Within ML-r²SCAN+rVV10, Fm-3m CeO2(111) with a Cc Cu2SiSe3(010) overlayer (remark: this method failed a lab check) is found to have a work of separation per unit area of 1.39 J m⁻².
Within ML-r²SCAN+rVV10 with HSE06 band edges, P21/c NdCuS2(001) contacted by Im-3m Fe(110), coincidence cell 2 (remark: this method failed a lab check; 4f levels left out) is found to have a barrier height Φ_Bn of 0.84 eV.
Within ML-HSE06+SOC, a MgSe/In0.5Al0.5As0.9375Sb0.0625 heterostructure (substrate: MgSe(110)) (remark: this method failed a lab check) is found to have a conduction-band edge of In0.5Al0.5As0.9375Sb0.0625 above that of MgSe of -0.49 eV.
Y5CaC6 [C2/m] was studied in ML-r²SCAN, where its E_f equals -0.33 eV per atom.
RbC2N2Cl3 [Pmmn] was studied in ML-r²SCAN+rVV10, where its electron effective mass m* equals 2.30 m0.
Within ML-r²SCAN, AlW3Zr2(110) [P4332] is found to have a workfunction of 3.91 eV.
an amorphous SiO2/HfO2 stack with an oxide layer whose cations are 50% vanadium and 50% zirconium at a combined areal density of 3.6×10¹⁴ cm⁻² was studied in ML-r²SCAN (remark: a learned potential made the glass; this method failed a lab check; the HfO2 is largely crystalline), where its V_t shift equals -0.164 V.
amorphous Mo39Al38Sc23 oxide was studied in ML-r²SCAN+rVV10 (remark: a learned potential made the glass), where its per-atom formation energy equals -2.91 eV per atom.